These calculated values have been blurred a little, so none is exact

[approximate HSE06] hexagonal GaN, Cd_Ga-Si_Ga complex: E_B (neutral) = 3.74 eV
[approximate HSE06] 3C-SiC, Al on Si's site next to a vacancy of Si (remark: Al_Si–v_Si(-1) can rearrange into a lower defect; Al_Si–v_Si can rearrange into a lower defect; v_Si can rearrange into a lower defect): reaction energy gain for Al_Si(-1) + v_Si(0) → Al_Si–v_Si(-1) = -0.19 eV
[approximate HSE06] hexagonal La2O3 (P-3m1), Sr on La's site next to Zr on La's site: energy gain upon Sr_La(-1) + Zr_La(-1) → Sr_La–Zr_La(-2) = 0.17 eV
[approximate HSE06] wurtzite AlN, nearest-neighbour pair of one Zr atom in place of a host Al atom and Si substituting for Al: binding energy of the neutral pair = 1.05 eV
[approximate HSE06] hexagonal BN, complex of Be at a B site and C in place of one B atom: binding energy in the neutral charge state = 4.57 eV
[approximate HSE06] α-Al2O3 (R-3c), complex of substitutional germanium on the aluminum sublattice and silicon replacing an aluminum atom: complex binding energy for total charge +2 = -0.59 eV
[approximate HSE06] tetragonal rutile SnO2, first-neighbour pair formed by a single Nb atom replacing Sn and In substituting for Sn: binding energy (attraction positive) for In_Sn(-1) + Nb_Sn(+1) → In_Sn–Nb_Sn(0) = 0.69 eV
[approximate HSE06] romarchite (SnO), vacant O site next to a V_O vacancy: neutral complex dissociation energy = 0.62 eV
[approximate HSE06] α-quartz SiO2, one F atom in an interstitial position in the first coordination shell of Al on the Si sublattice (remark: Al_Si–F_i(0) can rearrange into a lower defect; Al_Si–F_i can rearrange into a lower defect; F_i can rearrange into a lower defect): fixed-charge binding energy (q = 0) = 1.5 eV
[approximate HSE06] β-Ga2O3, Al on Ga's site next to Zn on Ga's site: binding energy of the 0 complex = -0.3 eV
[approximate HSE06] bixbyite In2O3 (Ia-3), Al on In's site next to Mo on In's site: binding energy when E_F lies at mid-gap = -0.07 eV
[approximate HSE06] bulk 2H-MoS2, Mo vacancy immediately neighbouring substitutional Ti on the Mo site: energy released by the reaction Ti_Mo(-1) + v_Mo(0) → Ti_Mo–v_Mo(-1) = 1.33 eV